# Approximate values from a learned model (not simulated directly)

When Al26BP27 (space group F-43m) is calculated with ML-r2SCAN meta-GGA, the hole effective mass is 0.78 m_e.

When Y6BiIn5 (space group Cmmm) is calculated with ML-r2SCAN meta-GGA, the predicted energy gap is 0.00 eV.

We ran ML-r2SCAN+U on ZnCoF5 (space group P-1) (remark: without LO-TO splitting) and found that its highest-frequency Γ mode without LO–TO splitting is 615 cm-1.

When amorphous Zn0.72W0.15In0.13O1.365 is calculated with ML-r2SCAN with HSE06's shift (remark: a learned potential made the glass; this method failed a lab check), the predicted optical band gap (Tauc) is 3.15 eV.

We ran ML-r2SCAN+rVV10 with HSE06 band edges on ML tin diselenide contacted by vanadium disulfide (remark: this method failed a lab check) and found that its φBn is 0.50 eV.

We ran ML-r2SCAN+rVV10 on La5Bi2Te2Pt3 (space group P6_3mc) and found that its predicted energy gap is 0.00 eV.

We ran ML-r2SCAN meta-GGA on paired Ga-on-V and V-on-Ga antisites in V3Ga (space group Pm-3n) (charge: 0) and found that its formation energy of a close antisite pair is 0.71 eV.

We ran ML-r2SCAN meta-GGA on vanadium in hexagonal close-packed cobalt at 900 K and found that its GB segregation free energy is -0.15 eV.

We ran ML-r2SCAN and r2SCAN+rVV10 on Li2BeGeS4 (space group I-42m) and found that its electronic part of the relative permittivity (εel) is 4.72.

When the (0001) surface of Hf2Ti3Sn3 (space group P6_3/mcm) is calculated with ML-r2SCAN meta-GGA, the E_vac − EF is 3.59 eV.

When a hydrogen interstitial in PdSb4O6 (space group Fd-3m) is calculated with an ML model of the study of a defect (r2SCAN+rVV10, against HSE06's band edges) (remark: further charges may be stable), the defect formation energy at mid-gap under the most favorable growth conditions is 0.97 eV.

When Zr dissolved in Rh at 450 K is calculated with ML-r2SCAN meta-GGA, the GB segregation free energy is -0.59 eV.